Machine-learning estimates, not calculations

{"formula": "monoclinic HfO2", "sg": "P21/c", "case": "Al on the Hf sublattice directly beside a single Mn interstitial", "xc": "surrogate HSE06", "complex binding energy, Al_Hf(0) + Mn_i(+4) → Al_Hf–Mn_i(+4) [eV]": 2.24}
{"formula": "α-Al2O3", "sg": "R-3c", "case": "interstitial Co paired with interstitial F", "xc": "ML-HSE06", "remark": "shallow levels aren't counted", "ε(0/-1) above the valence band maximum [eV]": 7.12}
{"formula": "bixbyite In2O3", "case": "Co_i-Li_i complex", "xc": "estimated HSE06", "remark": "shallow levels aren't counted", "energy of the +4/+3 transition above the valence band top [eV]": 0.41}
{"formula": "rhombohedral LaAlO3", "sg": "R-3c", "case": "Sc substituting for Al next to a vacancy on the Al site", "xc": "ML-HSE06", "neutral complex dissociation energy [eV]": 0.18}
{"formula": "SiC", "sg": "F-43m", "case": "Y_Si + V_Si complex [-2], 3C", "xc": "surrogate r2SCAN", "migration barrier [eV]": 4.14}
{"formula": "β-Ga2O3", "sg": "C2/m", "case": "interstitial F in the first coordination shell of Ta on the Ga sublattice", "xc": "ML-predicted HSE06", "binding energy at E_F = the host's own trapped hole's level [eV]": -0.09}
{"formula": "baddeleyite (ZrO2)", "case": "La occupying one Zr site and Se at a site normally held by O on neighbouring sites", "xc": "ML-HSE06", "fixed-charge binding energy (q = -2) [eV]": 0.31}
{"formula": "zinc-blende BAs", "case": "complex of interstitial Co and a single Zn atom replacing B at nearest-neighbour separation", "xc": "surrogate HSE06", "binding energy (positive if they attract) (between neutral defects) [eV]": 2.31}
{"formula": "zinc-blende ZnS", "case": "single Ga atom replacing Zn next to the C-on-Zn substitution", "xc": "ML-estimated HSE06", "stabilization energy of the pair in C_Zn(-2) + Ga_Zn(+1) → C_Zn–Ga_Zn(-1) [eV]": 1.18}
{"formula": "GaN", "case": "interstitial Ag atom with charge +1, wurtzite", "xc": "surrogate r2SCAN", "kinetic barrier to long-range diffusion [eV]": 0.79}
{"formula": "B1 MgO", "case": "complex of Ba replacing a Mg atom and N replacing an O atom", "xc": "ML-estimated HSE06", "remark": "shallow levels aren't counted", "(+1/0) level measured from the valence band maximum [eV]": 1.64}
{"formula": "sphalerite-type CdTe", "case": "1NN complex of a vacant Te site with C at an interstitial site", "xc": "ML-HSE06", "binding energy (positive if they attract) (between neutral defects) [eV]": 1.24}
{"formula": "bulk hexagonal BN", "case": "Si_B substitutional defect immediately neighbouring an interstitial Cu atom", "xc": "surrogate HSE06", "Fermi-level-dependent binding energy at the valence band's top [eV]": -1.38}
{"formula": "HfZrO4", "sg": "Pc", "case": "nearest-neighbour pair of a single K atom replacing Zr and substitutional Ti on the Hf site, an ordered alloy", "xc": "surrogate HSE06", "remark": "shallow levels aren't counted", "0/-1 level below the conduction band minimum [eV]": 4.51}
{"formula": "rutile SnO2", "case": "nearest-neighbor pair of a C_i interstitial and substitutional Mn on the Sn sublattice", "xc": "estimated HSE06", "remark": "shallow levels aren't counted", "E(+3/+1) − E_VBM [eV]": 2.07}
{"formula": "zinc-blende SiGe", "case": "nearest-neighbor pair of a potassium interstitial and the germanium vacancy, an ordered alloy", "xc": "surrogate HSE06", "remark": "shallow levels aren't counted", "-1/-2 level relative to the VBM [eV]": 0.81}